# Machine-learning estimates for known or invented materials (not simulated directly)

compound  space group  case  method  remark  result
ThCdS3  P-3m1, No. 164  sulfur vacancy migration, ion charge: -2, path: the easiest  ML-r2SCAN+rVV10 on a learned potential's paths  -  migration barrier 1.1 eV
BaMgCo2O5  P1, No. 1  -  ML-r2SCAN+U  without LO-TO splitting  highest zone-center phonon 719 cm-1
Sb37Se33Te30 glass  -  -  ML-r2SCAN+rVV10  a learned potential made the glass  Young's modulus 20 GPa
Sr2BeZn7P12  P4212, No. 90  -  ML-r²SCAN  -  estimated band gap 1.1 eV
K2TcF6  P-3m1, No. 164  -  ML-r2SCAN and HSE06  -  static dielectric constant 7
BaZnSe2  I-42d, No. 122  barium-on-zinc antisite defect (Ba_Zn), in the growth that favours it most  ML-r2SCAN+rVV10 with HSE06 band edges  further charges may be stable  formation energy with Fermi level in mid gap 2.2 eV
Cs2CaEuSb2  P-4m2, No. 115  -  ML-r2SCAN+rVV10  -  electron effective mass 0.5 m_e
MgCa4ScN2  P-6m2, No. 187  -  ML-r²SCAN  -  plasma frequency 2.8 eV
junction between Al0.75Ga0.25As0.75Sb0.25 and AlAs, (001) orientation, at the in-plane lattice constant of GaAs  -  -  ML-HSE06 with spin–orbit coupling  this method failed a lab check  hole barrier from the first layer into the second 0.6 eV
face-centered cubic Pd(110)/hexagonal Li3As(10-10) Schottky contact  -  -  ML-r2SCAN+rVV10 with HSE06 band edges  this method failed a lab check  electron barrier 0.2 eV
Pt(111) on a MgGa2O4(001) substrate  -  -  ML-r2SCAN+rVV10 with HSE06 band edges  -  electron barrier 2.4 eV
amorphous Si56Mo27B17 oxide  -  -  ML-r2SCAN+rVV10  a learned potential made the glass  formation energy -2.7 eV/atom
C2/c SnNb2O6(100) on I-42m Cu2ZnSiTe4(001)  -  -  ML-r2SCAN+rVV10 with HSE06 band edges  -  valence offset (film less substrate) -1.3 eV
Pr2VPt(111) slab  Cmcm, No. 63  -  an ML model of the study of adsorption in HSE06 (starting from r2SCAN's structures)  -  adsorption energy of O by HSE06 -2.8 eV
amorphous Ge0.8B0.2Te1.9 on 4H-SiC  -  -  ML-r2SCAN with hybrid band edges  a learned potential made the glass; this method failed a lab check  electron barrier 0.3 eV
Be(0001) on a Sc-ended ScB2(11−21) substrate  -  -  ML-r2SCAN+rVV10  this method failed a lab check  work of separation 2.3 J/m²
BaZnPtTe3(210) slab  P4/nmm, No. 129  -  ML-RPBE  -  adsorption energy of O by RPBE 1.0 eV
ScNbN2(101) slab  Pnma, No. 62  -  ML-r²SCAN  -  work function 2.8 eV
RbNa(BH4)2  R-3m, No. 166  -  ML-r²SCAN  -  hole mass 4 m_e
non-crystalline W73B12Al11Zr4  -  -  ML-r²SCAN  a learned potential made the glass  density 15.6 g/cm³
Al2Pt3Ga5  Cmc21, No. 36  -  ML-r²SCAN  -  formation energy -0.6 eV/atom
Cs3K4V8In9Cl36  C2/m, No. 12  -  ML-HSE06  -  estimated band gap 1.9 eV
Co4Au2Si7  C2/m, No. 12  -  ML-r²SCAN  -  shear modulus 79 GPa
YIr on 4H-SiC(000-1)  -  -  ML-r2SCAN with HSE06 band edges  this method failed a lab check  electron barrier 1.8 eV
Sm2NiGeO6  P21/c, No. 14  -  ML-r2SCAN+U+rVV10  -  shear modulus 90 GPa
Zr2Mn3Al  P63/mmc, No. 194  -  ML-r²SCAN  -  plasma frequency 1.8 eV
Ba3Cu2O5  P63/mcm, No. 193  -  ML-PBEsol+U  -  static dielectric constant 17
bilayer WAg2S4  -  -  ML-r2SCAN+rVV10  this method failed a lab check  work of separation 0.24 J/m²
amorphous Ge16Si15Sb4Te46S19  -  -  ML-HSE06  a learned potential made the glass  estimated gap without tail states 1.7 eV
Ti2ZnCdO6  P-1, No. 2  -  ML-HSE06  -  electronic permittivity 4.4
CaMgAl(100) slab  Pnma, No. 62  -  ML-r²SCAN  -  surface energy 0.8 J/m2
O2H2  C2, No. 5  -  ML-HSEsol  -  formation energy -1.0 eV/atom